Approximate values from a learned model for materials that may not exist (not calculations)

compound & space group & theory & remark & SOC-corrected r2SCAN band gap [eV] \\
\hline
SrTa₂As₂O₁₁ & Cm & ML-r2SCAN+SOC & - & 3.46 \\
Ge10H16Br2P2O4 & P21/c & ML-r2SCAN+SOC & - & 3.04 \\
BaSrCa6La4Sb4O24 & P-1 & ML-r2SCAN+SOC & - & 4.31 \\
CaBi₂O₄ & R3m & ML-r2SCAN+SOC & - & 1.59 \\
Nb2Te2IBr & Imm2 & ML-r2SCAN+SOC & - & 0.39 \\
K₄Tl₃YO₈ & C2/m & ML-r2SCAN+SOC & - & 1.48 \\
double perovskite Sr₂NdBiO₆ & - & ML-r2SCAN+SOC & 4f levels left out & 2.61 \\
PuO2(SeO3) & P21/m & ML-r2SCAN+SOC & - & 1.33 \\
Ti₂NbZn₂Sb₃O₁₆ & C2/c & ML-r2SCAN+SOC & - & 2.66 \\
HfOTe & P4/nmm & ML-r2SCAN+SOC & - & 0.76 \\
Tl2ZrCl5F & I4mm & ML-r2SCAN+SOC & - & 3.60 \\
MgAlGeH & P3m1 & ML-r2SCAN+SOC & - & 0.74 \\
W₂MoSe₂S₄ & P-6m2 & ML-r2SCAN+SOC & - & 0.73 \\
H₅(PO₄)Se & P4/nmm & ML-r2SCAN+SOC & - & 4.25 \\
K₂Pt(CN)₄Br₂ & I-4 & ML-r2SCAN+SOC & - & 2.49 \\
CsNbTeO₆ & Cmcm & ML-r2SCAN+SOC & - & 2.64 \\